Sc2Ir5InB2 in P4/mbm | ML-DFT-r2SCAN | plasma frequency: 2.2 eV
Zn6Ti5Zr in Cm | ML-DFT-r2SCAN | plasma frequency: 1.7 eV
GaAuMnNb in F-43m | ML-DFT-r2SCAN | plasma frequency: 4.0 eV
Sc2LuPdO in P4/mmm | ML-DFT-r2SCAN | plasma frequency: 3.6 eV
ThNbB4 in Pmmm | ML-DFT-r2SCAN | plasma energy in r2SCAN: 4.1 eV
RuMo2V3 in P4/mmm | ML-DFT-r2SCAN | plasma frequency: 5.6 eV
GaMg18Sr12 in P4/mmm | ML-DFT-r2SCAN | plasma frequency: 3.0 eV
Sr6IrCu in Amm2 | ML-r2SCAN+rVV10 | plasma frequency: 2.2 eV
Pd6Sn12Ni2Be4La9 in Pmm2 | ML-DFT-r2SCAN | plasma frequency: 2.6 eV
AuFeZr2C in P4/mmm | ML-DFT-r2SCAN | plasma frequency: 3.3 eV
GaIn2Zn4Ba in R-3m | ML-DFT-r2SCAN | plasma frequency: 5.2 eV
Pt2HfScSr in I-4m2 | ML-DFT-r2SCAN | plasma frequency: 3.0 eV
NbTi3 in Pm-3m | ML-DFT-r2SCAN | plasma frequency: 5.0 eV
CrMnBa2O6 in P4/mmm | ML-r2SCAN+U | plasma frequency: 1.9 eV
Ag4Ni6Cu2Mg9Y3 in P4/mmm | ML-DFT-r2SCAN | plasma frequency: 4.7 eV
Ga9Ag2Mg3 in Immm | ML-DFT-r2SCAN | plasma frequency: 5.6 eV
IrFeSrAs2 in I-4m2 | ML-DFT-r2SCAN | plasma frequency: 2.1 eV
ordered Ba2.5Ca0.5Zn2 in P4/mmm | ML-DFT-r2SCAN | plasma frequency: 3.3 eV
AuRh4P in P4/mmm | ML-DFT-r2SCAN | plasma frequency: 6.3 eV
In6Se3S2 in R-3m | ML-r2SCAN+rVV10 | plasma frequency: 2.9 eV
In2Ga2FeGe2Ru in P4/mmm | ML-DFT-r2SCAN | plasma frequency: 3.2 eV
IrMg2 in I4/mmm | ML-DFT-r2SCAN | plasma frequency: 5.3 eV
ZnRhMnCr in F-43m | ML-DFT-r2SCAN | plasma frequency: 3.9 eV
Mn5Ir in P-1 | ML-DFT-r2SCAN | plasma frequency: 2.8 eV